Read every value below as a machine-learned estimate of what the stated method would give, not as a calculation or measurement. Some random noise has been added.

Note that the ML-predicted r2SCAN segregation energy per atom (most stable interface position minus a position inside the semiconductor) for lithium at an interstitial site at the buried interface of niobium digermanide (CrSi2 type)-covered silicon(100) (remark: an idealized interface) is about -0.21 eV.
For an interstitial aluminum atom at the PdGa5/silicon(100) interface (remark: an idealized interface), we find the ML-predicted r2SCAN dopant segregation energy to be -2.5 eV.
Going by ML-predicted r2SCAN, the interfacial dopant segregation energy for a substitutional zinc atom where tantalum nitride meets silicon(111) (remark: an idealized interface) should be about -3.0 eV.
ML-predicted r2SCAN | one vanadium atom in an interstitial position where PtPb4 meets germanium(111) (remark: an idealized interface) | dopant segregation energy (best interface site relative to the semiconductor interior, negative if the interface is preferred) | about -2.1 eV
Estimated interfacial dopant segregation energy for one copper atom in an interstitial position at the plane of contact between barium and silicon(100) (remark: an idealized interface) (ML-predicted r2SCAN): -1.35 eV.
The entry for boron on a host lattice site at the silicon(111) face beneath a layer of titanium diboride (remark: an idealized interface) records the ML-predicted r2SCAN interfacial segregation energy as -0.7 eV.
For the gold interstitial at the plane of contact between cobalt monosilicide and silicon(111) (remark: an idealized interface), we find the ML-predicted r2SCAN interfacial dopant segregation energy to be -2.8 eV.
Note on carbon at an interstitial site in the interfacial region of lanthanum/silicon(111) (remark: an idealized interface): minimum segregation energy (interface minus semiconductor interior, at the most favourable site) with ML-predicted r2SCAN is -3.04 eV.
